Surrogate-model predictions

1. monoclinic HfO2 (P21/c), Be on Hf's site next to a vacancy of O: estimated HSE06 binding energy for (Be_{Hf}-V_{O})⁻¹ from Be_{Hf}⁻² + V_{O}⁺¹ (positive means attraction) 1.27 eV
2. α-quartz SiO2 (P3221), F on O's site next to interstitial K: ML-HSE06 binding energy for neutral pair from neutral constituents (positive means attraction) 4.34 eV
3. α-Al2O3 (R-3c), Br on O's site next to Zn on Al's site: surrogate HSE06 binding energy for EF = Ev + Eg/2 (positive means attraction) 0.96 eV
4. diamond-cubic Ge (Fd-3m), interstitial F next to interstitial N: ML-estimated HSE06 binding energy for p-type limit, EF = Ev (positive means attraction) 1.08 eV
5. zinc-blende GaAs, defect pair of iodine replacing arsenic and lutetium replacing gallium: ML-HSE06 binding energy for p-type limit, EF = Ev (positive means attraction) 0.17 eV
6. 4H-SiC (#186), silicon-vacancy-assisted migration of silicon-site vanadium, charge state +2: surrogate r²SCAN migration barrier 5.34 eV
7. hafnon (HfSiO4), defect pair of beryllium replacing hafnium and zirconium replacing silicon: estimated HSE06 binding energy for (Be_{Hf}-Zr_{Si})⁻² from Be_{Hf}⁻² + Zr_{Si}⁰ (positive means attraction) 0.84 eV
8. zinc-blende ZnS, defect pair of molybdenum replacing zinc and a sulfur monovacancy: surrogate HSE06 binding energy for (Mo_{Zn}-V_{S})⁻² from Mo_{Zn}⁻¹ + V_{S}⁻¹ (positive means attraction) 1.62 eV